Estimated by a model fitted to DFT

| compound | space group | case | method | remark | E(0/-1) − E_VBM [eV] |
|---|---|---|---|---|---|
| C | Fd-3m | 1NN complex of the Cl-on-C substitution with substitutional B on the C site | ML-HSE06 | shallow levels aren't counted | 4.7 |